All values below are estimates from a machine-learned model of what the named method would give, not calculations or measurements. Some random noise has been added.

ML-HSE trap binding energy (last interstitial only, all species neutral, positive if trapped) for a single C interstitial added to a vacancy whose nearest neighbours include two Ge in Si-I: 5.66 eV.
Applied to a complex of a Si substitutional and a Se substitutional (Si(Ge)–Se(Ge)) in germanium, ML-HSE gives the association energy (neutral pair from neutral constituents, > 0 is attractive) as about 0.4 eV.
This section concerns Pt at the Ge position complexed with O at the Si position in zincblende SiGe (F4̄3m, #216, ordered mixed crystal), whose binding energy (positive if they attract) (between neutral defects) in ML-HSE is 1.8 eV.
ML-HSE binding energy (positive if they attract) (between neutral defects) for interstitial Ru next to interstitial Ru in zinc-blende SiGe (F-43m, an ordered alloy): 1.13 eV.
The table lists the ML-HSE association energy for neutral pair from neutral constituents (energy released on pairing) for an interstitial Zr atom complexed with a substitutional O impurity at the Ge site in zinc-blende SiGe (atomically ordered alloy) as 2.7 eV.
[ML-HSE] The pairing energy (> 0 is attractive) for neutral defects for the Pd–C complex (Pd_Si–C_Si) in Si is about 0.5 eV.
With the ML-HSE functional, the E_bind for neutral pair from neutral constituents (energy cost of separating the pair) for the Au-Cr pair (Au_i–Cr_i) in α-germanium works out to 0.6 eV.
Going by ML-HSE, the binding energy for neutral defects (isolated defects minus complex) for the complex formed by In at a substitutional site and a Ni interstitial defect in diamond cubic elemental silicon (Fd-3m) should be 0.92 eV.
For a complex of a substitutional W impurity at the Si site and a substitutional P impurity at the Ge site in zinc blende SiGe (ordered alloy structure), ML-HSE gives the association energy (positive if bound) for neutral defects as 1.9 eV.
With exchange and correlation described by ML-HSE, the binding energy (positive if they attract) (between neutral defects) for a Bi–Pd defect pair (Bi_Si–Pd_Si) in zinc-blende SiGe (ordered alloy) is about 1.40 eV.
As for the defect in diamond-cubic Ge (Fd-3m) made by adding interstitial Cr to a monovacancy with three Si substituted in its first shell, the attachment energy (one extra neutral interstitial joining a neutral cluster, positive if bound) with ML-HSE comes out at about 3.8 eV.
With the ML-HSE functional, the binding energy E_b for neutral pair from neutral constituents (positive = bound) for S at an interstitial site paired with Ru at an interstitial site (Sᵢ–Ruᵢ) in diamond cubic Si (No. 227) works out to 0.6 eV.
Next is the S–Cr complex (S<sub>i</sub>–Cr<sub>Ge</sub>) in zinc blende SiGe (F-43m, ordered alloy phase), where ML-HSE puts the pairing energy for neutral defects (energy released on pairing) at about 1.3 eV.
The ML-HSE E_b (neutral defects, energy released on pairing) for interstitial Fe next to interstitial Ta in diamond-cubic Ge (Fd-3m) is 1.7 eV.
This section concerns F on Si's site next to Mg on Si's site in zinc-blende SiGe (F-43m, an ordered alloy), whose binding energy (energy released on pairing) for neutral pair from neutral constituents in ML-HSE is 1.7 eV.
